{"formula": "R-3m KPrO2(10-14) on P2/c ScTaO4(110)", "xc": "ML-r2SCAN+rVV10 with HSE06 band edges", "remark": "4f levels left out", "valence offset (film less substrate) [eV]": 1.06}
{"formula": "cubic RbI(110) on a rhombohedral CaCN₂(011̄2) substrate", "xc": "ML-r2SCAN+rVV10 with HSE06 band edges", "valence offset (film less substrate) [eV]": -0.71}
{"formula": "Pnma SnS(100) on I-42m Cu2ZnGeSe4(001)", "xc": "ML-r2SCAN+rVV10 with HSE06 band edges", "valence offset (film less substrate) [eV]": -0.16}
{"formula": "layered hexagonal MgMoN₂(101̄2) on a TiO₂(112) [I4₁/amd] substrate", "xc": "ML-r2SCAN+rVV10 with HSE06 band edges", "valence offset (film less substrate) [eV]": 3.19}
{"formula": "InSe(0001) [P6̄m2] on a tetragonal Cu₂ZnGeS₄(103) substrate", "xc": "ML-r2SCAN+rVV10 with HSE06 band edges", "valence offset (film less substrate) [eV]": -0.05}
{"formula": "orthorhombic ZnAs(001) on a hexagonal GaS(0001) substrate", "xc": "ML-r2SCAN+rVV10 with HSE06 band edges", "valence offset (film less substrate) [eV]": 1.36}
{"formula": "rhombohedral RbErO₂(0001) on a tetragonal CuGaS₂(101) substrate", "xc": "ML-r2SCAN+rVV10 with HSE06 band edges", "remark": "4f levels left out", "valence offset (film less substrate) [eV]": 1.31}
{"formula": "Pm-3m SrTiO3(100) on Pmc21 AlGaN2(100) [wurtzite (11-20)]", "xc": "ML-r2SCAN+rVV10 with HSE06 band edges", "valence offset (film less substrate) [eV]": -0.92}
{"formula": "orthorhombic GeS(001) on an orthorhombic FeSe₂(010) substrate, lattice match 2", "xc": "ML-r2SCAN+rVV10 with HSE06 band edges", "valence offset (film less substrate) [eV]": 0.08}
{"formula": "rhombohedral B₆As(101̄1) on a cubic Ge(110) substrate", "xc": "ML-r2SCAN+rVV10 with HSE06 band edges", "valence offset (film less substrate) [eV]": -1.80}
{"formula": "hexagonal Si₃N₄(101̄0) on an orthorhombic Ca₃GeO(121) substrate", "xc": "ML-r2SCAN+rVV10 with HSE06 band edges", "valence offset (film less substrate) [eV]": -3.08}
{"formula": "cubic NaBr(100) on a rhombohedral Ba₂NF(101̄4) substrate", "xc": "ML-r2SCAN+rVV10 with HSE06 band edges", "valence offset (film less substrate) [eV]": -2.98}
{"formula": "R-3m RbSmS2(10-14) on P63/mmc InSe(0001)", "xc": "ML-r2SCAN+rVV10 with HSE06 band edges", "remark": "4f levels left out", "valence offset (film less substrate) [eV]": 0.38}
{"formula": "cubic MnO(100) on a rhombohedral MgAl₂Se₄(0001) substrate", "xc": "ML-r2SCAN+rVV10 with HSE06 band edges", "valence offset (film less substrate) [eV]": 0.52}
{"formula": "normal spinel MgIn₂S₄(100) on a hexagonal MoSe₂(0001) substrate", "xc": "ML-r2SCAN+rVV10 with HSE06 band edges", "valence offset (film less substrate) [eV]": -2.03}
{"formula": "cubic PbTiO₃(100) on a zircon-type HfSiO₄(101) substrate", "xc": "ML-r2SCAN+rVV10 with HSE06 band edges", "valence offset (film less substrate) [eV]": 1.06}
{"formula": "rhombohedral RbLuSe₂(0001) on a rhombohedral Bi₂Te₂Se(0001) substrate", "xc": "ML-r2SCAN+rVV10 with HSE06 band edges", "valence offset (film less substrate) [eV]": 1.05}
{"formula": "trigonal SiO₂(011̄1) on a tetragonal AgGaSe₂(101) substrate", "xc": "ML-r2SCAN+rVV10 with HSE06 band edges", "valence offset (film less substrate) [eV]": -3.48}
{"formula": "cubic Na₂S(111) on a cubic ScPdSb(110) substrate", "xc": "ML-r2SCAN+rVV10 with HSE06 band edges", "valence offset (film less substrate) [eV]": -3.06}
{"formula": "rhombohedral Ba₃W₂O₉(112̄3) on a cubic ZrOS(110) substrate", "xc": "ML-r2SCAN+rVV10 with HSE06 band edges", "valence offset (film less substrate) [eV]": -1.87}
{"formula": "orthorhombic P₂O₅(100) on a monoclinic ZrO₂(111) substrate", "xc": "ML-r2SCAN+rVV10 with HSE06 band edges", "valence offset (film less substrate) [eV]": -3.67}
{"formula": "cubic GeTe(110) on a tetragonal InGaSb₂(100) [zincblende (110)] substrate, lattice match 2", "xc": "ML-r2SCAN+rVV10 with HSE06 band edges", "valence offset (film less substrate) [eV]": 0.20}
{"formula": "B3 AlSb(110) on an orthorhombic Ag₂BaSnS₄(100) substrate", "xc": "ML-r2SCAN+rVV10 with HSE06 band edges", "valence offset (film less substrate) [eV]": 0.08}
{"formula": "cubic SiGe(110) on a cubic Cu₃NbS₄(110) substrate", "xc": "ML-r2SCAN+rVV10 with HSE06 band edges", "valence offset (film less substrate) [eV]": 1.39}
{"formula": "F-43m LiZnP(110) on R-3m KTbS2(10-14)", "xc": "ML-r2SCAN+rVV10 with HSE06 band edges", "remark": "4f levels left out", "valence offset (film less substrate) [eV]": 1.66}
{"formula": "tetragonal AgTcO₄(001) on a cubic ZrO₂(111) substrate", "xc": "ML-r2SCAN+rVV10 with HSE06 band edges", "valence offset (film less substrate) [eV]": -0.17}
{"formula": "C2/c LuNbO4(110) on Pm-3m CsPbCl3(110)", "xc": "ML-r2SCAN+rVV10 with HSE06 band edges", "valence offset (film less substrate) [eV]": -2.28}
{"formula": "cubic GeTe(111) on a hexagonal MoS₂(0001) substrate", "xc": "ML-r2SCAN+rVV10 with HSE06 band edges", "valence offset (film less substrate) [eV]": 1.10}
{"formula": "I4/mmm K2MgH4(001) on R-3m Bi2Te3(0001)", "xc": "ML-r2SCAN+rVV10 with HSE06 band edges", "valence offset (film less substrate) [eV]": 0.39}
{"formula": "Pa-3 PtP2(100) on Fm-3m ZrO2(111)", "xc": "ML-r2SCAN+rVV10 with HSE06 band edges", "valence offset (film less substrate) [eV]": 2.80}
{"formula": "tetragonal CdZnTe₂(100) [zincblende (110)] on a rhombohedral CuInO₂(011̄2) substrate", "xc": "ML-r2SCAN+rVV10 with HSE06 band edges", "valence offset (film less substrate) [eV]": 0.61}
{"formula": "hexagonal ScAl₃C₃(0001) on a rhombohedral MgCN₂(011̄2) substrate", "xc": "ML-r2SCAN+rVV10 with HSE06 band edges", "valence offset (film less substrate) [eV]": 4.08}